# Neural-network predictions for real and hypothetical materials (not calculations)

We ran ML-DFT-r2SCAN on TbGa<sub>3</sub> [P6<sub>3</sub>/mmc] (remark: 4f levels left out) and found that its estimated E<sub>gap</sub> is 0.00 eV.
We ran ML-DFT-r2SCAN on PaNb2CoGeRu [P4/mbm, No. 127] and found that its E<sub>f</sub> is -0.38 eV/atom.
When ScHf<sub>2</sub>Co<sub>2</sub>PtSnBiTe [Cm] is calculated with ML-DFT-r2SCAN, the E<sub>f</sub> is -0.70 eV/atom.
When amorphous Te<sub>63</sub>Si<sub>22</sub>Se<sub>15</sub> is calculated with ML-r2SCAN+rVV10 (remark: a learned potential made the glass), the energy of formation ΔE<sub>f</sub> is -0.04 eV/atom.
When Al<sub>3</sub>GaP<sub>4</sub> [P-1] is calculated with ML-DFT-r2SCAN, the bulk elastic modulus is 88 GPa.
We ran ML-DFT-r2SCAN on the (11-1) face of Ir<sub>3</sub>(OH)I<sub>5</sub> [C2/c] and found that its ionisation energy is 5.31 eV.
When the Al<sub>2</sub>SiO<sub>5</sub> (101) (andalusite structure)–Ga (010) interface is calculated with ML-r2SCAN+rVV10 (remark: this method failed a lab check), the W<sub>sep</sub> is 0.65 J m-2.
When CaMg<sub>2</sub>Bi<sub>2</sub> (0001)/Sb<sub>2</sub>Te<sub>2</sub>Se (0001) is calculated with ML-r2SCAN+rVV10 with HSE06 band edges, the band offset VBM(CaMg<sub>2</sub>Bi<sub>2</sub>) − VBM(Sb<sub>2</sub>Te<sub>2</sub>Se) is 1.11 eV.
When Ta2B on AlGaAs2(001) is calculated with ML-DFT-r2SCAN, the specific interface energy γ<sub>i</sub> is 1.40 J m-2.
When Mo<sub>4</sub>VTe<sub>4</sub> [P2/m] is calculated with ML-DFT-r2SCAN, the bulk elastic modulus is 34.8 GPa.
When La<sub>3</sub>SnTe<sub>2</sub> [P-3m1] is calculated with ML-r2SCAN+rVV10, the bulk elastic modulus is 55 GPa.
We ran ML-DFT-r2SCAN on an amorphous SiO<sub>2</sub>–HfO<sub>2</sub> dielectric stack incorporating a layer of Sr–Sc–O with cation fractions of 75% Sr and 25% Sc (remark: a learned potential made the glass; this method failed a lab check; the HfO2 is largely crystalline) and found that its ΔV<sub>th</sub> is -0.958 V.
We ran ML-r2SCAN+rVV10 on amorphous Hf63Si24Ta13 oxide (remark: a learned potential made the glass) and found that its volumetric mass density is 7.41 g/cc.
When the (114) surface of Pt2AuZn5 [I4/mmm] is calculated with ML-DFT-r2SCAN, the surface energy per unit area is 1.09 J m-2.
We ran ML-r2SCAN+rVV10 on amorphous Se<sub>41</sub>Zr<sub>24</sub>As<sub>18</sub>S<sub>17</sub> (remark: a learned potential made the glass) and found that its Young's modulus E is 33.1 GPa.
We ran ML-r2SCAN+rVV10 on a two-layer Tl<sub>3</sub>S<sub>4</sub> slab (remark: this method failed a lab check) and found that its work of separation W<sub>sep</sub> is 0.392 J m-2.
When monoclinic MoO<sub>2</sub> (010) deposited on HfSiO<sub>4</sub> (110) is calculated with ML-r2SCAN+rVV10 with HSE06 band edges (remark: this method failed a lab check), the Schottky barrier to the conduction band is 3.52 eV.
When the (010) face of BaMnAlBr<sub>7</sub> [P2<sub>1</sub>/c] is calculated with ML-r2SCAN+U, the surface energy per unit area is 0.15 J m-2.
When amorphous Te<sub>86</sub>Si<sub>7</sub>Ge<sub>6</sub>Ga<sub>1</sub> is calculated with an ML model of a learned potential, the volumetric mass density is 5.36 g/cc.
When the (0001) face of AgCu<sub>7</sub>F<sub>12</sub> [R-3] is calculated with ML-DFT-r2SCAN, the surface energy per unit area is 0.32 J m-2.
When Mg<sub>2</sub>Si<sub>4</sub>Cd [I4/mmm] is calculated with ML-DFT-r2SCAN, the E<sub>f</sub> is 0.14 eV/atom.
When KLaSe<sub>4</sub> [P4/nbm] (at 300 K) is calculated with ML-r2SCAN+rVV10, the isotope-pure lattice thermal conductivity (LTC) is 1.71 W m-1 K-1.
We ran ML-r2SCAN with hybrid band edges on a-Tm<sub>0.6</sub>Ta<sub>0.4</sub>O<sub>1.9</sub> on top of GaN (remark: a learned potential made the glass; this method failed a lab check; 4f levels left out) and found that its band offset CBM(Tm<sub>0.6</sub>Ta<sub>0.4</sub>O<sub>1.9</sub>) − CBM(GaN) is 1.64 eV.
We ran ML-DFT-r2SCAN on the (100) face of CH<sub>5</sub>N<sub>5</sub>O [Fdd2] and found that its surface energy per unit area is 0.18 J m-2.